According to an ML model of the study of adsorption in HSE06+D4 (starting from r2SCAN's structures), SrSnO3 (210) (Pnma) has an energy change on hydrogen adsorption using the HSE06 hybrid functional with Grimme's D4 dispersion of -0.80 eV. According to an ML model of the study of adsorption in HSE06+D4 (starting from r2SCAN+rVV10's structures), ScRhB (001) (P2/m) has an energy change on oxygen adsorption using the HSE06 hybrid functional with Grimme's D4 dispersion of -2.18 eV. At the ML-RPBE level, BaMg2PtAu (101) (I4mm) shows an O adsorption energy (RPBE) of -1.11 eV. At the ML-r²SCAN level, the (112) surface of InSn2Ir3Rh6 (I4/mmm) shows a DFT-r2SCAN CO adsorption energy of -2.52 eV. According to ML-RPBE, CaCu5La (011) (Pnma) has an adsorption energy of OH calculated with the RPBE functional of -1.70 eV. At the ML-RPBE level, Th3MnSi5 (100) (Fdd2) shows a N adsorption energy (RPBE) of -1.29 eV. According to an ML model of the study of adsorption in HSE06+D4 (starting from r2SCAN's structures), Li4Bi2O5 (111) (Pnna) has an energy change on hydrogen adsorption using the HSE06 hybrid functional with Grimme's D4 dispersion of 0.33 eV. According to ML-BEEF-vdW, on RPBE's structures, TiTaC (010) (Cmmm) has an energy of adsorption E_ad of nitrogen at the BEEF-vdW level of -2.38 eV.